# Machine-learning estimates for materials that may not exist (not calculations)

We ran ML-HSEsol on LiGe(HF2)F4 (C2/c) and found that its estimated band gap is 9.01 eV.

When TiNiBr4O5 (Pm) is calculated with ML-DFT-HSE06, the estimated band gap is 0.52 eV.